Estimated by a model fitted to DFT

ML-r2SCAN+rVV10 gives the NiAs-type rhodium monotelluride (101̄0)/tetragonal Ba₂ZnN₂(001) interface (remark: this method failed a lab check: work of separation) a work of interfacial separation of 0.74 J m⁻².
ML-r2SCAN+rVV10 predicts that the orthorhombic SrNbO₃(010)/titanium disilicide (001) [Fddd] interface has a work of interfacial separation of 2.53 J m⁻².